ML estimates:

Within ML-r2SCAN meta-GGA, tetragonal Lu₂MoO₆ (lutetium molybdenum oxide) (No. 121) (remark: without LO-TO splitting) is found to have a maximum zone-center phonon frequency (no LO-TO splitting) of 920 cm^-1.
Within ML-HSE06 hybrid DFT, monoclinic Sr₇Sn(BO₃)₆ (No. 10) is found to have a predicted energy band gap of 5.47 eV.
tetragonal Be₂CoSi₂O₇(210) surface (No. 113) was studied in ML-r2SCAN meta-GGA, where its surface energy γ equals 1.40 J m-2.
Zr₃Ir deposited on HfSiO₄ was studied in ML-r2SCAN meta-GGA (remark: a learned potential made the glass; this method failed a lab check), where its effective work function equals 3.89 eV.
the rock-salt TbN (100)/tetragonal SnO₂ (110) heterojunction, lattice match 2 was studied in ML-r2SCAN+rVV10 with HSE06 band edges (remark: 4f levels left out), where its valence band offset ΔEv (positive if lower in SnO₂) equals 3.23 eV.
Within ML-r2SCAN+rVV10 with HSE06 band edges, a film of cubic Ir (100) on trigonal Pr₂O₂S (0001), lattice match 3 (remark: this method failed a lab check; 4f levels left out) is found to have an electron injection barrier of 1.95 eV.
Within ML-r2SCAN meta-GGA, cubic Co₃Ge₃Te₄Pd₂Rh₆(100) surface (No. 225) is found to have a surface energy γ of 0.92 J m-2.
Within ML-r2SCAN+rVV10 with HSE06 band edges, R-3m Ba3Nb2O8(0001) on P-4m2 HgCdTe2(112) [zincblende (110)], fit 2 is found to have a valence band offset ΔEv (positive if lower in HgCdTe₂) of -1.63 eV.
a-SiO₂-SnO₂-P₂O₅ (34.2 mol% SnO₂ and 7 mol% P₂O₅, balance SiO₂) was studied in ML-r2SCAN+rVV10 (remark: a learned potential made the glass), where its mass density (ρ) equals 3.44 g cm⁻³.
the PtSi (011)–Sb (0001) interface was studied in ML-r2SCAN+rVV10 (remark: this method failed a lab check), where its work of separation equals 0.92 J m-2.
Within ML-r2SCAN+U, hexagonal Ra₂Mo₃O₈ (radium molybdenum oxide) (No. 186) is found to have an average linear thermal expansion coefficient at 300 K of 6.6 ×10⁻⁶ K⁻¹.
trigonal Mg₅OSe₃S (No. 156) was studied in ML-r2SCAN meta-GGA, where its electronic part of the relative permittivity at the r²SCAN level equals 4.55.